The following values are all machine-learning estimates of the named functional's results, rather than calculations or measurements. Some random noise has been added.

The ML-HSE06 number for the pair dissociation energy (energy needed to split the neutral pair into isolated neutral defects) of one Si atom in place of a host N atom directly beside substitutional Cr on the Ga site in GaN is about 1.4 eV.
Property: pair binding energy (energy of the isolated neutral defects minus that of the neutral pair); system: substitutional Br on the O site with one In atom in place of a host Zn atom as its nearest neighbour in ZnO (P63mc); ML-HSE06 value: 0.1 eV.
The ML-HSE06 functional places the binding energy (drop in energy from two distant neutral defects to one neutral pair) for a single Zn interstitial immediately neighbouring the Ru interstitial in germanium at 1.1 eV.
At the ML-r2SCAN level, the interface segregation energy (referenced to the dopant inside the semiconductor, negative if the best interface site attracts it) for Te substituting for Si located at the Si(110)/Ca boundary (remark: an idealized interface) is -4.3 eV.
The work of separation for the Ag(111)/W2C(111) (ζ-Fe2N structure) boundary decorated with O at a coverage of 1/2 ML (remark: not checked against measurements), according to ML-r2SCAN, is 0.3 J/m².
The value we adopt for the ML-r2SCAN segregation energy per dopant atom of a substitutional In atom at the interface of Hf3Si2 on Si(001) (remark: an idealized interface) is -1.8 eV.
With exchange and correlation described by ML-r2SCAN, the interface segregation energy (referenced to the dopant inside the semiconductor, negative if the best interface site attracts it) for the amorphous Sc0.9Al0.1O1.5/Si(001) interface with one Se atom in place of a host Si atom (remark: an idealized interface; a learned potential made the glass) is -1.36 eV.
With ML-HSE06, the neutral-pair binding energy (positive when the pair is more stable than its separate neutral parts) for Al2O3 (R-3c) containing the Sc_i defect and an interstitial Li atom as nearest neighbours is -0.86 eV.
Applied to silicon with F on a host lattice site sitting right next to a substitutional Te atom, ML-HSE06 gives the binding energy (drop in energy from two distant neutral defects to one neutral pair) as 2.4 eV.
For substitutional In on the Si site at the junction of amorphous In0.8Nb0.2O1.7 and Si(001) (remark: an idealized interface; a learned potential made the glass), we find the ML-r2SCAN interfacial dopant segregation energy to be about -0.8 eV.
For the Al(111)/LiF(001) (rock salt structure) interface with 0.25 ML of S (remark: this method failed a lab check: a work of adhesion's change between two substrates), the ML-r2SCAN+rVV10 relaxed film-substrate work of separation is 0.2 J/m².
With exchange and correlation described by ML-HSE06, the binding energy (drop in energy from two distant neutral defects to one neutral pair) for the Cr_i defect next to Sb at a site normally held by O in rutile GeO2 is about 0.88 eV.
Entry for a single Al atom replacing W directly beside Co at a site normally held by W in bulk 2H-WS2: ML-HSE06 binding energy (drop in energy from two distant neutral defects to one neutral pair) = 0.5 eV.
For B on a host lattice site and an extra W atom between lattice sites on neighbouring sites in silicon, the pair binding strength (energy by which the neutral pair lies below its separate neutral constituents) at the ML-HSE06 level of theory is 1.57 eV.
What does ML-HSE06 give for the incremental interstitial binding energy of the defect in silicon made by adding one Nb atom in an interstitial position to a vacant site bordered by four N in substitutional positions (remark: all defects neutral)? -0.1 eV.
With exchange and correlation described by ML-r2SCAN, the solute segregation energy (energy with the dopant at its preferred interface site less that with it in the semiconductor) for one Te atom in place of a host Si atom at the junction of Ir2Si and Si(111) (remark: an idealized interface) is -1.5 eV.
